Estimates, from a fitted model

For each compound: ML-estimated enthalpy of formation [eV/atom]; ML-estimated linear expansion coefficient [×10⁻⁶ K⁻¹]
BiO$_{0.1}$Te$_{0.9}$I is -0.33 22.6
Ca2C is -0.19 13.4
Li$_{2}$BeSi$_{2}$O$_{6}$ is -2.98 9.0
AlTl (P4/mmm) is 0.08 26.9
MgN is -0.69 12.3
Rb$_{2}$KYCl$_{6}$ is -2.45 30.9
YbSeF is -2.97 14.8
RbNa$_{3}$CeNb$_{3}$O$_{11}$ is -2.86 13.2